formula, space group, theory, remark, result
NiAl(110) in contact with BeAl2O4(100), -, ML-r2SCAN+rVV10 with HSE06 band edges, -, ΦBn 4.8 eV
crystalline MgTi on amorphous Al2O3, -, ML-r²SCAN, a learned potential made the glass, W_sep (unrelaxed) 3.0 J m-2
F dissolved in Rh at 600 K, -, ML-r²SCAN, -, free energy of solute segregation to grain boundaries -1.4 eV
amorphous Al69Fe18Hf13 oxynitride with 42% N, -, ML-r2SCAN+rVV10, a learned potential made the glass, per-atom formation energy -2.3 eV/atom
CaPd5C3, "P-3m1, trigonal", ML-r²SCAN, -, predicted electronic band gap 0.0 eV
Pt(111)/single-layer ZrS3, -, ML-r2SCAN+rVV10 with HSE06 band edges, this method failed a lab check, ΦBn 0.3 eV
amorphous Al82B10Sc5Ge3 oxide, -, ML-r²SCAN, a learned potential made the glass, εs 9
CsFeF4(001) surface, "P4/nmm, tetragonal", ML-r2SCAN+U+rVV10, -, γ_surf 0.3 J m-2